Bi5Y6P (C2/m) by ML-r²SCAN+rVV10 → imaginary dielectric function ε_2 (interband only) at 0.5 eV 3.7
ScLa3N4 (P2/c) by ML-r²SCAN with spin–orbit coupling → spin splitting ΔE_VB 0.0 meV